Rough figures, taken from calculations and perturbed at random

With approximate HSE06, we obtain for B on C's site next to O on C's site in 4H-SiC (space group P63mc) an association energy (E_F at midgap, positive = bound) of 1.06 eV.

Calculations on the Ge_Si-S_O complex in alpha-quartz silica with approximate HSE06 (remark: Ge_Si–S_O(+3) may not be converged; the host may rearrange around Ge_Si–S_O(+3); S_O(+2) may not be converged; the host may rearrange around S_O(+2)) yield an association energy (Ge_Si⁰ + S_O⁺² + h⁺ → (Ge_Si–S_O)⁺³, positive = bound) of 1.23 eV.